Approximate values from a learned model for possibly hypothetical materials (not calculations):

| Crystal | Space group | System | Method | Result |
|---|---|---|---|---|
| rhombohedral Ca2PBr | R-3m | - | ML-r2SCAN+rVV10 | mean κ_lat at 300 K with no phonon–isotope scattering (r2SCAN phonon BTE) 3.10 W m-1 K-1 |
| tetragonal Zr2Ni2InSb | I-42m | - | ML-r2SCAN+rVV10 | mean κ_lat at 300 K with no phonon–isotope scattering (r2SCAN phonon BTE) 13.7 W m-1 K-1 |
| triclinic Rb4Fe2O5 | P1 | temperature: 300 | ML-r²SCAN | mean κ_lat at 300 K with no phonon–isotope scattering (r2SCAN phonon BTE) 0.86 W m-1 K-1 |
| cubic AlRhS | P213 | temperature: 300 | ML-r2SCAN+rVV10 | mean κ_lat at 300 K with no phonon–isotope scattering (r2SCAN phonon BTE) 16.0 W m-1 K-1 |
| tetragonal Ga2GeTe | I-42d | temperature: 300 | ML-r2SCAN+rVV10 | mean κ_lat at 300 K with no phonon–isotope scattering (r2SCAN phonon BTE) 11.3 W m-1 K-1 |
| orthorhombic Si2SnGe3S12 | Pmc21 | - | ML-r2SCAN+rVV10 | mean κ_lat at 300 K with no phonon–isotope scattering (r2SCAN phonon BTE) 2.20 W m-1 K-1 |
| orthorhombic DyTeBr | Pmmn | T/K = 300 | ML-r2SCAN+rVV10 | monoisotopic lattice thermal conductivity 3.00 W m-1 K-1 |
| orthorhombic LaLuS3 | Pnma | T/K = 300 | ML-r2SCAN+rVV10 | monoisotopic lattice thermal conductivity 2.13 W m-1 K-1 |
| ZnCa2S3 | P-3m1 | at 300 K | ML-r2SCAN+rVV10 | monoisotopic lattice thermal conductivity 2.20 W m-1 K-1 |
| orthorhombic Cs2ZnSi4 | Fddd | temperature: 300 | ML-r2SCAN+rVV10 | mean κ_lat at 300 K with no phonon–isotope scattering (r2SCAN phonon BTE) 0.60 W m-1 K-1 |
| monoclinic Ba2MnAlN3 | P21 | T/K = 300 | ML-r²SCAN | monoisotopic lattice thermal conductivity 3.21 W m-1 K-1 |
| monoclinic Mg2Ni7W3SeO24 | Cc | T/K = 300 | ML-r2SCAN+U | monoisotopic lattice thermal conductivity 3.7 W m-1 K-1 |